Learned estimates of DFT results (not simulated directly).

We ran ML-RPBE on the SnGe2(11-20) surface (space group P-3, No. 147) and found that its E_ad of O using RPBE is 0.18 eV. We ran ML-r2SCAN+rVV10 on CsBa2Sr(CP2)(P3)F4 (space group Cmme, No. 67) and found that its formation enthalpy is -2.19 eV atom⁻¹.